Neural-network predictions for known or invented materials (not first-principles results)

Zn₃Pt₄Zr (Pmma)
functional: ML-r²SCAN
C_abs/V of a small sphere in water (400–700 nm): 14 μm²/μm³

La₃Cu₂AgGe₆Rh₃ (P3m1)
functional: ML-r²SCAN
C_abs/V of a small sphere in water (400–700 nm): 19 μm²/μm³

GaSn₄Y₄ (C2/m)
functional: ML-r²SCAN
C_abs/V of a small sphere in water (400–700 nm): 14 μm²/μm³

OMgAl₃ (I4mm)
functional: ML-r²SCAN
C_abs/V of a small sphere in water (400–700 nm): 8.8 μm²/μm³

PdTiCa (P312)
functional: ML-r²SCAN
C_abs/V of a small sphere in water (400–700 nm): 24 μm²/μm³

Mn2TlAs2 (I4/mmm)
functional: ML-r²SCAN
C_abs/V of a small sphere in water (400–700 nm): 12 μm²/μm³

Pd7Pt5 (Pmmm)
functional: ML-r²SCAN
C_abs/V of a small sphere in water (400–700 nm): 12 μm²/μm³

LiTe₂ (Immm)
functional: ML-r²SCAN
C_abs/V of a small sphere in water (400–700 nm): 32 μm²/μm³